# ML estimates for possibly hypothetical materials

Task: estimate the ML-HSE06 result for amorphous Ga20Sb10Si4Te59Se7 (remark: a learned potential made the glass).
Answer: estimated gap without tail states 1.48 eV

Task: estimate the ML-r2SCAN result for SnGa2AuBa [I4mm, No. 107].
Answer: estimated band gap 0.00 eV